Estimates, from a fitted model

Each compound, then its ML-estimated average atomic volume [Å³]
LiCrPH$_{4}$O$_{7}$ (Cmce): 9.23
Fe$_{3}$As: 12.53
LuNa$_{3}$I$_{6}$: 38.4
HoZnPb: 23.5
Sn$_{3}$Ag$_{2}$PdSe$_{8}$: 24.5
Fe$_{0.1}$Mn$_{0.9}$Al$_{2}$O$_{4}$: 9.91
NaLaLi$_{2}$Cr$_{2}$O$_{9}$: 13.14
NaFe$_{2}$Ge$_{6}$O$_{15}$: 12.38
LaH$_{6}$C$_{2}$NF$_{5}$ (P2$_{1}$/c): 10.08
ScSn$_{3}$: 23.8
FeSeIO$_{3}$ (P4/nmm): 18.37
Er10Al3Os: 25.8
Sr$_{2}$NdBrO$_{6}$ (Fm$\bar{3}$m): 15.21
CdH$_{10}$C$_{4}$S$_{2}$Cl$_{2}$N$_{2}$ (Pbcn): 12.67
Sn3As2S8: 23.9
Ce$_{3}$Co$_{29}$Ge$_{4}$B$_{10}$: 10.86
Cu$_{0.09}$Ag$_{2}$Pt$_{2.91}$: 15.58
In$_{8}$Sn$_{3}$Te$_{3}$S$_{12}$: 25.8
K$_{4}$MnSe$_{6}$Au$_{3}$O$_{28}$: 15.34
K$_{5}$Bi$_{3}$: 42.1
Cs1.9Sr0.1NaBiF6: 19.42
Ba$_{2}$Zn$_{3}$SmO$_{7}$: 14.78
Sn2BiSe2I3: 34.3
ZrFe$_{7}$Bi$_{2}$: 15.36